Surrogate-model predictions

P4132 Ta3Al2C(110) on P21/m TaSe3(10-2) was studied in ML-predicted r2SCAN+rVV10, where its interface separation energy equals 1.79 J m-2.
Within ML-predicted r2SCAN+rVV10, the CsCl-type HoHg (110)/spinel MgSc2S4 (110) interface (remark: this method failed a lab check: work of separation) is found to have an interface separation energy of 1.59 J m-2.
Within ML-predicted r2SCAN+rVV10, the rock-salt TbTe (100)/tetragonal PbTiO3 (210) interface (remark: this method failed a lab check: work of separation) is found to have an interface separation energy of 1.68 J m-2.
the fcc Cu (100)/rhombohedral NaInS2 (10-14) interface was studied in ML-predicted r2SCAN+rVV10 (remark: this method failed a lab check: work of separation), where its interface separation energy equals 1.22 J m-2.